V(TeO₃)F (space group P2₁/c); ML-r2SCAN+U; mh* (DOS): 7.9 m0
K₅AgSb₂ (space group R3̄m); ML-r2SCAN+rVV10; mh* (DOS): 7.8 m0
Sr₃Sc₂MoO₉ (space group P3̄1c); ML-r2SCAN+U; mh* (DOS): 4.4 m0
C₂₂H₃₆MnCl₆O₁₂ (space group Cm); ML-r2SCAN+rVV10; mh* (DOS): 11.1 m0
Sr3Nd4Nb3Al5O24 (space group Cm); ML-r2SCAN; mh* (DOS): 4.0 m0
Sr₅GeSb₂ (space group Pnma); ML-r2SCAN+rVV10; mh* (DOS): 1.61 m0
Na₃Er₃HfS₈ (space group P4₂/mcm); ML-r2SCAN+rVV10; mh* (DOS): 2.10 m0
Ta3ZnAg11GeSe9S7 (space group P-1); ML-r2SCAN+rVV10; mh* (DOS): 2.02 m0
Tl₃NbO₄ (space group I4̄3m); ML-r2SCAN+rVV10; mh* (DOS): 3.07 m0
Se6H15BaO13As3 (space group P-1); ML-r2SCAN+rVV10; mh* (DOS): 7.7 m0
Bi₁₇W₃S₃₃ (space group P1); ML-r2SCAN+U; mh* (DOS): 3.85 m0
B₁₄H₁₈Ag₂I₄N₂ (space group P1̄); ML-r2SCAN+rVV10; mh* (DOS): 4.5 m0
Cs₂Ni₃Te₄ (space group Fmmm); ML-r2SCAN+rVV10; mh* (DOS): 2.08 m0
Cu2P2O7 (space group C2/m); ML-r2SCAN; mh* (DOS): 9.3 m0
FeTi₅O₁₂ (space group P1); ML-r2SCAN+U; mh* (DOS): 4.4 m0
Mg₄Cd₃Sb₂O₁₂ (space group C2/c); ML-r2SCAN; mh* (DOS): 6.2 m0
CuTiO(SeO₃)₂ (space group P3̄m1); ML-r2SCAN+rVV10; mh* (DOS): 11.2 m0
NaAgSeF6 (space group Cc); ML-r2SCAN+U; mh* (DOS): 13.2 m0
Pb₅Ga₃F₁₉ (space group I4cm); ML-r2SCAN; mh* (DOS): 9.9 m0
RbCd₂In₂Cl₇ (space group C2/m); ML-r2SCAN+rVV10; mh* (DOS): 3.77 m0
Rb₆AuBr₂Cl₃ (space group C2/m); ML-r2SCAN+rVV10; mh* (DOS): 9.2 m0
Bi₂Te₂S (space group P2₁/m); ML-r2SCAN+rVV10; mh* (DOS): 1.13 m0
ordered Hf₀.₅Ti₀.₅OS (space group P2₁); ML-r2SCAN+rVV10; mh* (DOS): 1.31 m0
Lu₂GdBiO₆ (space group P2₁/c); ML-r2SCAN; mh* (DOS): 2.39 m0